Output of a DFT surrogate for known or invented materials (not simulated directly)

BaSrCa5 [C2/c] | ML-r²SCAN | T_vis of a 10 nm film: 64.4 %
ZrNiZn [Pnma] | ML-r²SCAN | T_vis of a 10 nm film: 20.4 %
Y3CS2 [C2/m] | ML-r²SCAN | T_vis of a 10 nm film: 68.1 %
Zn6SnGa2 [P4/mmm] | ML-r²SCAN | T_vis of a 10 nm film: 11.2 %
Y2TiAuC [P4/mmm] | ML-r²SCAN | T_vis of a 10 nm film: 30.9 %
SnCoCuFe [F-43m] | ML-r²SCAN | T_vis of a 10 nm film: 27.2 %
Cr7Fe8NiPt42Rh6 [P4/mmm] | ML-r²SCAN | T_vis of a 10 nm film: 14.3 %
Sr4RhO [Cmcm] | ML-r²SCAN | T_vis of a 10 nm film: 46.0 %
Sc2Ga2Te [R-3m] | ML-r²SCAN | T_vis of a 10 nm film: 26.0 %
Al2ZrIn [Fm-3m] | ML-r²SCAN | T_vis of a 10 nm film: 19.6 %
BaAg6Sn6 [Immm] | ML-r²SCAN | T_vis of a 10 nm film: 18.8 %
Sc2PdZn [Cm] | ML-r²SCAN | T_vis of a 10 nm film: 40.2 %